Crystal & Symmetry & Case & Theory & Remark & Result \\
\hline
C3Nb3Sn2 & P-6m2 & - & ML-r2SCAN & - & shear modulus 80 GPa \\
Cu2Ga2Te3Se & C2 & - & ML-r2SCAN+rVV10 & - & mean lattice thermal conductivity with one isotope of each element at 300 K by the Boltzmann equation in r2SCAN 9.8 W/(m K) \\
Ca5Zn6Fe4Ru10 & P1 & - & ML-r2SCAN & - & plasma frequency 2.01 eV \\
melt-quenched amorphous Te-Sb-Si (31 at.% Sb and 12 at.% Si, balance Te) & - & - & an ML model of a learned potential & - & density 5.36 g/cm³ \\
melt-quenched amorphous silicon aluminum scandium strontium oxide (Si0.5Al0.22Sc0.19Sr0.09O1.705) & - & - & ML-r2SCAN & a learned potential made the glass & formation energy -3.15 eV/atom \\
Ca2HgSe5Zn2 & I-4m2 & neutral Ca vacancy (VCa), Ca-rich limit & ML-r2SCAN+rVV10 & - & formation energy 5.87 eV \\
Ca6Cd3O21UY6 & Cmc2_1 & - & ML-HSE06+D3 & - & estimated band gap 3.69 eV \\
melt-quenched amorphous Si-Cu-H (22 at.% Cu and 6 at.% H, balance Si, 2.329 g/cc) & - & - & ML-r2SCAN & a learned potential made the glass & static dielectric constant 17.6 \\